monoclinic LiCr5S8 (Cm), Li-on-S antisite (Li_S) by ML-DFT-HSE06 (remark: further charges may be stable) → transition level above valence band (0/-1) 1.8 eV
cubic Al4Sb3As (P-43m), Se replacing Sb (Se_Sb) by ML-DFT-HSE06 (remark: further charges may be stable) → transition level above valence band (0/-1) 1.5 eV
orthorhombic Mg2ZnSe2Te (Cmc2_1), Se vacancy (V_Se) by ML-DD-RSH-CAM (remark: further charges may be stable) → transition level above valence band (0/-1) 3.4 eV
Cu3SeF4 (Pmn21), Cu vacancy by ML-r²SCAN with HSE06 band edges (remark: further charges may be stable) → transition level above valence band (0/-1) 0.7 eV
rhombohedral ZnPdF6 (R-3), Li replacing Zn (Li_Zn) by ML-DD-RSH-CAM (remark: further charges may be stable) → transition level above valence band (0/-1) 2.2 eV
Ag4TeSe5 (P1, #1), dysprosium at the silver position by ML-DFT-HSE06 (remark: further charges may be stable; 4f levels left out) → transition level above valence band (0/-1) 1.0 eV
orthorhombic Li3PO4 (Pmn2_1), C replacing O (C_O) by ML-r²SCAN with HSE06 band edges (remark: further charges may be stable) → transition level above valence band (0/-1) 5.0 eV
orthorhombic Sr2BN2F (Pnma), C replacing N (C_N) by ML-DFT-HSE06 (remark: further charges may be stable) → transition level above valence band (0/-1) 1.6 eV
AgAlGe2O6 (C2/c), N on O's site by ML-r²SCAN with HSE06 band edges (remark: further charges may be stable) → transition level above valence band (0/-1) 1.7 eV
rhombohedral TlIn3Te5 (R32), N replacing Te (N_Te) by ML-r²SCAN+rVV10 with HSE06 band edges (remark: further charges may be stable) → transition level above valence band (0/-1) 0.3 eV
ZnSiO3 (C2/c), N on O's site by ML-DFT-HSE06 (remark: further charges may be stable) → transition level above valence band (0/-1) 2.1 eV
orthorhombic Ti3GeO8 (C222), Al replacing Ti (Al_Ti) by ML-r²SCAN with HSE06 band edges (remark: further charges may be stable) → transition level above valence band (0/-1) 0.9 eV
tetragonal Sr4SbPSe (I4mm), P-on-Se antisite (P_Se) by ML-r²SCAN+rVV10 with HSE06 band edges (remark: further charges may be stable) → transition level above valence band (0/-1) 0.2 eV
monoclinic Ta3Ni5Sb5 (C2), Ta-on-Sb antisite (Ta_Sb) by ML-DFT-HSE06 (remark: further charges may be stable) → transition level above valence band (0/-1) 0.7 eV
Mg3ZnCd2Sb4 (P21), Li on Mg's site by ML-r²SCAN with HSE06 band edges (remark: further charges may be stable) → transition level above valence band (0/-1) 0.0 eV
cubic Ag3VO4 (P-43m), N replacing O (N_O) by ML-DFT-HSE06 (remark: further charges may be stable) → transition level above valence band (0/-1) 1.0 eV